Neural-network predictions (not first-principles results).

formula  theory  remark  DC dielectric constant
melt-quenched amorphous Al–Si–Ba–O (16.7 at.% Al, 15.9 at.% Si, 5.3 at.% Ba and 62.1 at.% O)  ML-r²SCAN  a learned potential made the glass  7.0
melt-quenched amorphous La–Zr–Ca–O (22.7 at.% La, 10.5 at.% Zr, 5.9 at.% Ca and 60.9 at.% O)  ML-r²SCAN  a learned potential made the glass  24
melt-quenched amorphous Si–Y–B–O–N (26.8 at.% Si, 7.9 at.% Y, 4.7 at.% B, 36.3 at.% O and 24.2 at.% N)  ML-r²SCAN  a learned potential made the glass  9
melt-quenched amorphous Al–P–O (27.7 at.% Al, 8.8 at.% P and 63.5 at.% O)  ML-r²SCAN  a learned potential made the glass  6.7
melt-quenched amorphous GeAsS (atomic ratio Ge:As:S = 39:19:42)  ML-r²SCAN  a learned potential made the glass  14
amorphous Hf59Cu23Al18 oxide  ML-r²SCAN  a learned potential made the glass  17
melt-quenched amorphous GeTeSe (atomic ratio Ge:Te:Se = 7:27:66)  ML-r²SCAN  a learned potential made the glass  16
amorphous S22As24Si16Se38  ML-r²SCAN  a learned potential made the glass  7.2